A fitted model's guesses for known or invented materials (not first-principles results):

Formula; Space group; System; Method; Remark; Result
Pd2InF7; P2/m; -; ML-DFT-r2SCAN; -; estimated band gap Eg 1.36 eV
LuLiTe2; R-3m, rhombohedral; -; ML-DFT-r2SCAN; -; effective mass of holes 0.48 mₑ
melt-quenched amorphous yttrium silicon oxynitride (Y0.85Si0.15O0.513N0.708); -; -; ML-r2SCAN+rVV10; a learned potential made the glass; density (d) 4.88 g cm⁻³
ordered Ca2MgTe1.8Se1.2; P-1, triclinic; -; ML-DFT-r2SCAN; -; shear modulus of elasticity 27.2 GPa
Al3Ga3CoSi4Te9; P-1; O on Te's site; ML-r2SCAN+rVV10 with HSE06 band edges; further charges may be stable; acceptor ionization energy (0/1-) 0.92 eV
CdSiAs2; Pna21; As on Cd's site; ML-DFT-HSE06; further charges may be stable; acceptor ionization energy (0/1-) 1.09 eV
melt-quenched amorphous titanium tantalum silicon oxynitride (Ti0.49Ta0.31Si0.2O1.789N0.244); -; -; ML-DFT-r2SCAN; a learned potential made the glass; energy of formation (E_form) -2.64 eV atom⁻¹
InCrO3; Pm-3m; -; ML-r2SCAN+U; -; conduction-band effective mass 0.31 mₑ
Zr4TaC4; I4/m; (231) surface; ML-DFT-r2SCAN; -; surface energy σ 1.98 J m-2
SiO2/HfO2 (amorphous, oxide dipole layer with Cs/Ta = 50/50); -; -; ML-DFT-r2SCAN; "a learned potential made the glass; this method failed a lab check; the HfO2 is largely crystalline"; ΔVT -1.194 V
(110) CuY2O3 surface; P4/mmm, tetragonal; -; ML-DFT-r2SCAN; -; surface energy σ 0.94 J m-2
Os(0001) on Nb2O5(100) (B-type pentoxide structure); -; -; ML-r2SCAN+rVV10 with HSE06 band edges; -; n-type Schottky barrier height 0.87 eV
Cu2SrS2; P-3m1, trigonal; P substitutional on S; ML-DD-RSH-CAM; further charges may be stable; acceptor ionization energy (0/1-) 0.81 eV
Cc Cu2SiSe3(010) on F-43m AlAs(110); -; -; ML-r2SCAN+rVV10; this method failed a lab check; interfacial work of separation 1.45 J m-2
RhTe2 contact to 1L PdSe2; -; -; ML-r2SCAN+rVV10 with HSE06 band edges; this method failed a lab check; n-type Schottky barrier height 1.22 eV
bilayer CaPS3; -; -; ML-r2SCAN+rVV10; this method failed a lab check; work of adhesion 0.203 J m-2